Estimates for ideal, clean interfaces

tetragonal In(101)/cubic CuI(110) junction by estimated r2SCAN+rVV10 (remark: this method failed a lab check: work of separation) => work of separation 0.49 J/m²
tetragonal Nb₅Si₃(110)/tetragonal ZnF₂(100) junction by estimated r2SCAN+rVV10 (remark: this method failed a lab check: work of separation) => work of separation 1.87 J/m²
hexagonal TaGe₂(0001)/cubic ScPt₃(111) junction by estimated r2SCAN+rVV10 => work of separation 3.81 J/m²
Pm-3m ScRh3(110) on P41212 SiO2(100) by estimated r2SCAN+rVV10 (remark: this method failed a lab check: work of separation) => work of separation 2.8 J/m²